Within ML-r²SCAN+U, BaMn4TlC2O10 (P-1, triclinic) is found to have an electron density-of-states effective mass of 0.95 mₑ.